Surrogate-model predictions

ML-predicted HSE06 run on ferroelectric orthorhombic hafnium dioxide, Lu substituting for Hf adjacent to Lu substituting for Hf (remark: shallow levels aren't counted) finished: transition level ε(+2/+1) measured from the VBM = 0.38 eV
ML-predicted r2SCAN run on hcp titanium, diffusion of the P(Ti)-V(Ti) complex finished: migration barrier = 1.18 eV
surrogate HSE06 run on diamond cubic elemental silicon, Ru substitutional adjacent to interstitial Cr (remark: shallow levels aren't counted) finished: transition level ε(+2/+1) measured from the VBM = 0.35 eV
ML-estimated HSE06 run on Si2N2O (Cmc21), W on Si's site next to a vacancy of Si finished: binding energy for W(Si)[0] + V(Si)[-4] -> (W(Si)–V(Si))[-4] (energy released on pairing) = 1.04 eV
estimated HSE06 run on zinc-blende aluminium arsenide, F substituting for As adjacent to W substituting for Al finished: binding energy for F(As)[0] + W(Al)[-1] -> (F(As)–W(Al))[-1] (energy released on pairing) = 1.75 eV
ML-predicted HSE06 run on 2H-WS2 (P63/mmc), As on W's site next to interstitial Cr finished: binding energy for As(W)[-1] + Crᵢ[+1] -> (As(W)–Crᵢ)[0] (energy released on pairing) = 0.75 eV
ML-predicted HSE06 run on argutite (germanium oxide), Ga substituting for Ge adjacent to Zn substituting for Ge finished: binding energy for neutral pair from neutral constituents (energy released on pairing) = 0.69 eV
estimated HSE06 run on gallium(III) antimonide-I, O substituting for Sb adjacent to interstitial Li finished: binding energy for O(Sb)[+1] + Liᵢ[+1] -> (O(Sb)–Liᵢ)[+2] (energy released on pairing) = 0.04 eV